Machine-learning estimates for known or invented materials:

We ran ML-r²SCAN+rVV10 on amorphous Zn60Fe27Ge13 oxide (remark: a learned potential made the glass) and found that its density is 5.3 g/cm³.
When F-43m GaP(110) on F-43m TiPtGe(110) is calculated with ML-r²SCAN+rVV10 with HSE06 band edges, the valence offset (film less substrate) is -0.5 eV.
When Ca16Zr9Ta7O41N7 in #1 is calculated with ML-DFT (r2SCAN), the hole mass is 6 m_e.
We ran ML-r²SCAN with HSE06 band edges on the point defect N_O in Li2Ga3SbO8 in #212 (at the allowed chemical potentials that minimize its formation energy) (remark: further charges may be stable) and found that its formation energy with Fermi level in mid gap is 3.2 eV.
When the point defect V_Cu⁰ in Gd2Cu2O5 in #55 (in the copper-rich limit) is calculated with ML-DFT (r2SCAN), the formation energy is 2.0 eV.
We ran ML-DFT (r2SCAN) on amorphous SiO2/HfO2 with a mixed-oxide dipole layer (75% Rb, 25% Nb) (remark: a learned potential made the glass; this method failed a lab check; the HfO2 is largely crystalline) and found that its threshold shift is -1.65 V.
When Bi2Sb2O3Se3 in R3m is calculated with ML-r²SCAN+rVV10, the mean electron effective mass is 0.3 m_e.
When Al(111) deposited on MgTiO3(10−14) is calculated with ML-r²SCAN+rVV10 (remark: this method failed a lab check), the work of separation is 1.0 J/m².
When Mg3SnO in #221 (300 K) is calculated with ML-DFT (r2SCAN), the isotopically pure lattice thermal conductivity is 5 W/(m K).
When Th2VSnPt2Au8 in #160 is calculated with ML-DFT (r2SCAN), the formation energy is -0.5 eV/atom.
We ran ML-DFT (r2SCAN) on an isolated P solute atom in β-Co and found that its heat of solution from its element is -0.6 eV.
We ran ML-HSE06 + SOC on InAlAs (In content 25%)/In0.9375Ga0.0625As0.375P0.625 (substrate: InP(001)) (remark: this method failed a lab check) and found that its hole barrier from the first layer into the second is -0.1 eV.
We ran ML-r²SCAN+U on the nickel–strontium anti-site defect pair in Sr3Ni2N6 in #167 (charge: 0) and found that its energy to exchange two nearby atoms is 4.2 eV.
When Ba2AsH in #129 is calculated with ML-r²SCAN+rVV10, without spin-orbit coupling, averaged at 300 K, over all directions, the mean hole mass is 0.6 mₑ.
When the point defect V_Mg⁰ in Sr2MgRu2O7 in #113 (in the magnesium-rich limit) is calculated with ML-DFT (r2SCAN), the formation energy is 5.6 eV.
We ran ML-DFT (r2SCAN) on the silicon–titanium anti-site defect pair in Ti3Ru4Si in #47 (charge: 0) and found that its energy to exchange two nearby atoms is 0.4 eV.
We ran ML-r²SCAN with hybrid band edges on a Ga0.8B0.2O1.5/4H-SiC stack (remark: a learned potential made the glass; this method failed a lab check) and found that its electron barrier is -0.5 eV.
When the (101) surface of SnO2 in I41/amd is calculated with ML-DFT (r2SCAN), the surface energy is 1.1 J/m2.
We ran ML-r²SCAN+rVV10 on C2/c Cu6Sn5(110) on Pm-3m Ti3AlN(110) (remark: this method failed a lab check) and found that its work of separation is 3.7 J/m².
When the (110) facet of AlAsO4 in #141 (from the bulk band edges) is calculated with ML-hybrid DFT (HSE06), the ionization energy is 9.9 eV.
When Gd5Lu10ScSe8O16 in #8 is calculated with ML-DFT (r2SCAN), the mean electron effective mass is 1.4 m_e.
We ran ML-DFT (r2SCAN) on Li2LaGa4 in #166 and found that its plasma frequency is 3.7 eV.
We ran ML-r²SCAN+rVV10 with HSE06 band edges on Fm-3m La(111) on F-43m CdTe(100) (remark: this method failed a lab check) and found that its electron barrier is 0.1 eV.
We ran ML-r²SCAN with HSE06 band edges on the point defect Pm_Mg in Mg2BeO3 in #36 (at the allowed chemical potentials that minimize its formation energy) (remark: further charges may be stable) and found that its formation energy with Fermi level in mid gap is 0.6 eV.